Output of a DFT surrogate (not calculations):

crystal	space group	case	functional	E_vac − E_VBM [eV]
(-111)-oriented Sb18H20B4NiO6 surface	P-1, triclinic	from the bulk band edges	ML-r2SCAN+rVV10	4.62